Estimates from a network trained on simulations for real and hypothetical materials

ML-r²SCAN run on Ag1 Ba2 Pt6 Sn1 in C2/m, No. 12 finished: resistivity × MFP along the best axis = 21.5 ×10⁻¹⁶ Ω m²
ML-r²SCAN run on Ga2 Mg1 Zr6 in P-62m, No. 189 finished: resistivity × MFP along the best axis = 7.5 ×10⁻¹⁶ Ω m²